Formula	Functional	Remark	Ideal work of separation (W_sep) [J/m2]
MnTe(11-20) (P6₃/mmc) deposited on LaAsTe(101) (Pnma)	ML-r2SCAN+rVV10	this method failed a lab check	0.60
TiC(100) (Fm-3m) deposited on Mg₂GeO₄(111) (Fd-3m)	ML-r2SCAN+rVV10	this method failed a lab check	1.87